# Output of a DFT surrogate for real and hypothetical materials (not first-principles results)

Calculations on BaMg5Bi4 (Pma2) (at 300 K) with ML-r2SCAN+rVV10 yield an upper cut-off frequency enclosing 50% of the integrated spectral thermal conductivity κ(ω) of 28 cm-1.